We used a machine-learned model to estimate what the named method would give for every value below; these are not calculations or measurements. Some random noise has been added.

We consider an interface between Be (hcp) and Ge (110) containing Ga on the Ge sublattice (remark: an idealized interface), for which the ML-predicted r2SCAN best-site segregation energy is -0.2 eV.
Turning to F on Si's site next to Mn on Si's site in diamond cubic Si (Fd-3m), the ML-predicted HSE06 Eb (neutral defects, positive means attraction) amounts to 1.7 eV.
Turning to the SrGe/Si (110) interface with interstitial F (remark: an idealized interface), the ML-predicted r2SCAN best-site segregation energy (interface minus semiconductor interior) amounts to about -3.4 eV.
Property: segregation energy per atom (most stable interface position minus a position inside the semiconductor); system: the Mn_i defect at the interface that Si (001) forms with a-Si0.9Ge0.1O2 (remark: an idealized interface; a learned potential made the glass); ML-predicted r2SCAN value: -1.47 eV.
Question: For a film of W (110) on LaAlO3 (11-20) (rhombohedral perovskite structure) with 6.2 atoms of S per square nanometre at the interface (remark: this method failed a lab check: a work of adhesion's change between two substrates), what is the work of separation (relaxed separated slabs minus the joined interface, per unit area, with the impurity on its preferred side) in ML-predicted r2SCAN+rVV10? Answer: 0.5 J/m^2.
Our ML-predicted r2SCAN estimate of the dopant segregation energy (best interface site relative to the semiconductor interior, negative if the interface is preferred) for the N_i defect at the buried interface of Ag-covered Si (110) (remark: an idealized interface) is about -1.78 eV.
The table lists the ML-predicted r2SCAN+rVV10 relaxed adhesion energy (work per area to split the interface, minimized over which surface keeps the impurity) for W (110) bonded to HfC (001) (rock salt structure) with C at 3/4 monolayer coverage in between (remark: this method has passed no lab check, and failed one on pairs that react) as 2.93 J/m^2.
